ML estimates.

| Compound | Space group | System | Theory | Remark | Result |
|---|---|---|---|---|---|
| Np2O6Pa | Immm | - | ML-HSE06 | - | estimated energy gap 0.08 eV |
| O2Zr | P21/c | Ta_Zr | ML-HSE06 | further charges may be stable | transition level ε(0/1+) measured from the VBM 4.46 eV |
| Cd on InGaP2(001) | - | - | ML-r2SCAN | - | interface energy E_int 0.49 J/m² |
| F9MgNa3Zn2 | C2/m | - | ML-r²SCAN+rVV10 | - | effective mass (holes) 2.51 m_e |